At the ML-HSE06 hybrid DFT level, a-Se0.45Ge0.26S0.16Si0.07Sb0.06 (remark: a learned potential made the glass) shows an estimated E_g excluding tail states of 2.30 eV.
According to ML-HSE06 hybrid DFT, a-Te0.37Sb0.31Si0.16As0.16 (remark: a learned potential made the glass) has an estimated E_g excluding tail states of 1.36 eV.
At the ML-HSE06 hybrid DFT level, amorphous As43S44Se13 (remark: a learned potential made the glass) shows an estimated E_g excluding tail states of 2.48 eV.
At the ML-HSE06 hybrid DFT level, a-Se0.57Te0.21Si0.14Sb0.08 (remark: a learned potential made the glass) shows an estimated E_g excluding tail states of 1.88 eV.
According to ML-r2SCAN meta-GGA, amorphous Al63Si32La5 oxide (remark: a learned potential made the glass) has an estimated electronic gap counting tail states of 4.27 eV.
At the ML-HSE06 hybrid DFT level, amorphous tellurium scandium oxynitride (Sc/(Te+Sc) = 0.34, N/(N+O) = 0.13) (remark: a learned potential made the glass) shows an estimated electronic gap counting tail states of 3.32 eV.
At the ML-r2SCAN meta-GGA level, amorphous tantalum tellurium oxynitride (Te/(Ta+Te) = 0.4, N/(N+O) = 0.29) (remark: a learned potential made the glass) shows an estimated electronic gap counting tail states of 2.22 eV.
According to ML-HSE06 hybrid DFT, amorphous Sb26Si16As6S52 (remark: a learned potential made the glass) has an estimated E_g excluding tail states of 2.33 eV.
At the ML-HSE06 hybrid DFT level, a-Al0.46Si0.28Y0.26O1.64 (remark: a learned potential made the glass) shows an estimated electronic gap counting tail states of 5.55 eV.
According to ML-HSE06 hybrid DFT, amorphous As22Si12Se66 (remark: a learned potential made the glass) has an estimated E_g excluding tail states of 2.47 eV.
According to ML-r2SCAN meta-GGA, a-Al0.69Mg0.17Si0.14O1.49 (remark: a learned potential made the glass) has an estimated electronic gap counting tail states of 4.07 eV.
At the ML-HSE06 hybrid DFT level, amorphous gallium aluminum oxynitride (Al/(Ga+Al) = 0.43, N/(N+O) = 0.4) (remark: a learned potential made the glass) shows an estimated electronic gap counting tail states of 3.34 eV.